Im-3m W(110) deposited on P4_2/mnm SnO2(100) was studied in ML-r2SCAN+rVV10, where its interface dipole equals -1.04 eV.
Cmcm Zr3AlN(010) on F-43m ZnTe(110) was studied in ML-r2SCAN+rVV10, where its interface dipole equals -0.27 eV.
Fddd RuGa2(010) deposited on Fm-3m LiF(100), fit 2 was studied in ML-r2SCAN+rVV10, where its interface dipole equals 0.90 eV.
Pnma GeS(100) deposited on I4_1/amd YVO4(100) was studied in ML-r2SCAN+rVV10, where its interface dipole equals -0.02 eV.
Within ML-r2SCAN+rVV10, C2/m BaBiO3(10-1) on Pnma SrZrO3(101), fit 3 is found to have an interface dipole of 0.23 eV.
Within ML-r2SCAN+rVV10, Fm-3m Rh(111) deposited on Fm-3m RbI(100) is found to have an interface dipole of 2.27 eV.
I4/mmm Ba2SnO4(001) deposited on Fm-3m Cs2TeCl6(110) was studied in ML-r2SCAN+rVV10, where its interface dipole equals -0.48 eV.
Within ML-r2SCAN+rVV10, Im-3m W(110) on Pnma CaSc2O4(001) is found to have an interface dipole of 1.93 eV.
P-3m1 MgCl2(0001) on I4/mmm Ba4As2O(001) was studied in ML-r2SCAN+rVV10, where its interface dipole equals -0.16 eV.
Within ML-r2SCAN+rVV10, Cmc2_1 ZrGeTe4(010) deposited on Ia-3 Sc2O3(100) is found to have an interface dipole of 0.81 eV.
Fm-3m Pd(100) deposited on C2/c BiVO4(11-1) was studied in ML-r2SCAN+rVV10, where its interface dipole equals 0.71 eV.
Within ML-r2SCAN+rVV10, P4/nmm LaOBr(001) deposited on P4_2/mnm MgTa2O6(100), fit 2 is found to have an interface dipole of -0.22 eV.
Within ML-r2SCAN+rVV10, Pm-3m KMgF3(100) deposited on P3_121 Te(10-10) is found to have an interface dipole of 0.15 eV.
Within ML-r2SCAN+rVV10, Pm-3m SrTiO3(100) on Cmcm BaCu4S3(010) is found to have an interface dipole of 1.40 eV.
Pm-3m CuAu3(110) deposited on F-43m AlP(110) was studied in ML-r2SCAN+rVV10, where its interface dipole equals -0.07 eV.
Within ML-r2SCAN+rVV10, R-3m KBiS2(10-14) deposited on C2/c Y2GeO5(110) is found to have an interface dipole of -0.72 eV.